{"formula": "YMnAu4", "sg": "P4/mmm", "xc": "ML-r²SCAN", "highest plasma frequency [eV]": 5.15}
{"formula": "Y2RuGa3", "sg": "R-3m", "xc": "ML-r²SCAN", "highest plasma frequency [eV]": 4.28}
{"formula": "CaV6Si6", "sg": "R3m", "xc": "ML-r²SCAN", "highest plasma frequency [eV]": 2.38}
{"formula": "La8ZnAl2", "sg": "Immm", "xc": "ML-r²SCAN", "highest plasma frequency [eV]": 2.73}
{"formula": "Au7In2Ga2", "sg": "C2/m", "xc": "ML-r²SCAN", "highest plasma frequency [eV]": 6.32}
{"formula": "V2WSe2S4", "sg": "P3m1", "xc": "ML-r2SCAN+rVV10", "highest plasma frequency [eV]": 0.61}
{"formula": "Hf3In2Ga", "sg": "Pmm2", "xc": "ML-r²SCAN", "highest plasma frequency [eV]": 4.96}
{"formula": "HfCa5", "sg": "Cmmm", "xc": "ML-r²SCAN", "highest plasma frequency [eV]": 2.48}
{"formula": "ScTiAs", "sg": "I4/mmm", "xc": "ML-r²SCAN", "highest plasma frequency [eV]": 2.92}
{"formula": "Co2Sr13", "sg": "P-1", "xc": "ML-r²SCAN", "highest plasma frequency [eV]": 1.83}
{"formula": "Zr8FeAl2", "sg": "C2/m", "xc": "ML-r²SCAN", "highest plasma frequency [eV]": 2.43}
{"formula": "LaAu5Al2", "sg": "Immm", "xc": "ML-r²SCAN", "highest plasma frequency [eV]": 5.57}
{"formula": "Ba2CaCrGaCu4", "sg": "P-1", "xc": "ML-r²SCAN", "highest plasma frequency [eV]": 2.63}
{"formula": "FeCo2ZnC", "sg": "C2/m", "xc": "ML-r²SCAN", "highest plasma frequency [eV]": 2.48}
{"formula": "BaLaRuIn2", "sg": "P4/mmm", "xc": "ML-r²SCAN", "highest plasma frequency [eV]": 3.55}
{"formula": "Pt8GeSb2", "sg": "C2/m", "xc": "ML-r²SCAN", "highest plasma frequency [eV]": 4.05}
{"formula": "Mg7Ga8Pt9", "sg": "I-4", "xc": "ML-r²SCAN", "highest plasma frequency [eV]": 3.92}
{"formula": "HfCo5Zn4", "sg": "P4/mmm", "xc": "ML-r²SCAN", "highest plasma frequency [eV]": 3.25}
{"formula": "CaAuSn", "sg": "Imm2", "xc": "ML-r²SCAN", "highest plasma frequency [eV]": 4.14}
{"formula": "Ni6SiSb", "sg": "Pmm2", "xc": "ML-r²SCAN", "highest plasma frequency [eV]": 5.42}
{"formula": "Sr2FeIrO6", "sg": "P-1", "xc": "ML-r²SCAN", "highest plasma frequency [eV]": 1.85}
{"formula": "Ti3Co5", "sg": "P4/mmm", "xc": "ML-r²SCAN", "highest plasma frequency [eV]": 4.04}
{"formula": "Sr5Ru2Co", "sg": "I4/mcm", "xc": "ML-r²SCAN", "highest plasma frequency [eV]": 2.07}
{"formula": "Ba3Pt7B2", "sg": "R-3m", "xc": "ML-r²SCAN", "highest plasma frequency [eV]": 3.71}